Estimates, from a fitted model

Columns: ML-estimated elastic constant C44 [GPa]; ML-estimated Debye temperature [K]
Ba2TaCoN4 | 44, 303
SiTaV (space group Im-3m) | 140, 439
TaSrV | 15, 183
F2 | 1.7, 157
Ti0.4Si0.6N (space group Fm-3m) | 140, 834
GdCl2 (space group Fm-3m) | 13, 203
CaY2F8 | 43, 435
Ru2Hf0.8Si0.2 | 100, 338
AlSn | 24, 268
Fe0.47Ni0.53 | 120, 434
Ge0.1Nb3.9 (space group Pm-3n) | 24, 282
CaIF | 13, 207
RbTaFe3F15 | 15, 260
Ag0.95Pt0.05 | 44, 231
Ni0.95Pt0.05 | 130, 438
V5SiGe2 | 100, 539
Dy2Tc2Se7 | 30, 234
Zr0.83Ce0.17O2 | 70, 512
Cd2Ge | 26, 231
Cs2Cd5AsCl9 | 10, 165
SrInCoCuO5 | 53, 394
LiRhS2 | 35, 371
Mn0.2Fe0.8 | 130, 439